Estimates, from a fitted model

Each compound, then its ML-estimated formation energy [eV per atom]
BaGaBr5 = -1.7
CoH10SeO9 = -1.0
sodium erbium tetrafluoride (NaErF4) = -4.0
S13O34 = -1.2
Li3Ce2Mg7H23 = -0.41
VC2 = -0.15
Zr3SnO8 = -3.3
HoSeCl = -2.3